Estimates for ideal, clean interfaces

{"compound": "P63/mmc Zn(0001)/R-3c Al2O3(0001) interface", "method": "ML-estimated r2SCAN+rVV10", "remark": "this method failed a lab check: work of separation", "work of interfacial separation [J m⁻²]": 0.85}
{"compound": "P213 PtAl(111)/Fm-3m Co2MnSi(111) interface", "method": "ML-estimated r2SCAN+rVV10", "work of interfacial separation [J m⁻²]": 4.61}
{"compound": "Ccce AuSn4(010) on P-6m2 NbN(10-12)", "method": "ML-estimated r2SCAN+rVV10", "work of interfacial separation [J m⁻²]": 2.84}
{"compound": "Fm-3m Co2FeAl(110)/Pm-3n V3Sb(110) interface", "method": "ML-estimated r2SCAN+rVV10", "work of interfacial separation [J m⁻²]": 5.02}
{"compound": "Fdd2 Y3Ge5(010)/P63/mmc WSe2(0001) interface", "method": "ML-estimated r2SCAN+rVV10", "remark": "this method failed a lab check: work of separation", "work of interfacial separation [J m⁻²]": 0.46}
{"compound": "CuPd(110) on TiSi2(001) (C49 structure)", "method": "ML-estimated r2SCAN+rVV10", "remark": "this method has passed no lab check, and failed one on pairs that react", "work of separation (WoS) [J m⁻²]": 3.7}
{"compound": "P4/mmm CuAu(110) on Pm-3m LaPd3(111)", "method": "ML-estimated r2SCAN+rVV10", "work of interfacial separation [J m⁻²]": 2.68}
{"compound": "Fm-3m ZrO2(111) on Pm-3m KMgF3(110)", "method": "ML-estimated r2SCAN+rVV10", "work of interfacial separation [J m⁻²]": 0.85}
{"compound": "R-3m Bi2Se3(0001)/C2/m AlNbO4(001) interface", "method": "ML-estimated r2SCAN+rVV10", "work of interfacial separation [J m⁻²]": 0.22}
{"compound": "Fm-3m ThN(111) on Pm-3n Mo3Ge(111)", "method": "ML-estimated r2SCAN+rVV10", "work of interfacial separation [J m⁻²]": 3.54}
{"compound": "Fd-3m ZrW2(100)/C2/c BiVO4(010) interface", "method": "ML-estimated r2SCAN+rVV10", "remark": "this method failed a lab check: work of separation", "work of interfacial separation [J m⁻²]": 2.57}
{"compound": "P42/n Zr3Ge(100)/F-43m AlP(100) interface", "method": "ML-estimated r2SCAN+rVV10", "remark": "this method failed a lab check: work of separation", "work of interfacial separation [J m⁻²]": 3.4}
{"compound": "C2/m SrBi2O4(100)/R-3m CuAlO2(01-12) interface", "method": "ML-estimated r2SCAN+rVV10", "work of interfacial separation [J m⁻²]": 0.63}
{"compound": "Pca21 ZrO2(100)/P21/m TiS3(001) interface", "method": "ML-estimated r2SCAN+rVV10", "work of interfacial separation [J m⁻²]": 0.33}
{"compound": "P21/c Co2Al9(001)/R-3m NaRhO2(10-14) interface", "method": "ML-estimated r2SCAN+rVV10", "remark": "this method failed a lab check: work of separation", "work of interfacial separation [J m⁻²]": 3.25}
{"compound": "Pm-3m LiTl(111) on Fm-3m CoSi2(111)", "method": "ML-estimated r2SCAN+rVV10", "work of interfacial separation [J m⁻²]": 1.78}